# Machine-learning estimates (not simulated directly)

ML-DFT (PBEsol) run on Ca2ZrGe7P3 (I-4m2) finished: resistivity ρ at 300 K = 52 μΩ cm
ML-DFT (PBEsol) run on Ni3C (P6322) finished: resistivity ρ at 300 K = 18.8 μΩ cm